{"formula": "tetragonal Ti3Te2", "sg": "I4/mmm", "case": "Ti–Te exchange defect, charge: 0", "xc": "ML-r²SCAN+rVV10", "energy to exchange two nearby atoms [eV]": 3.25}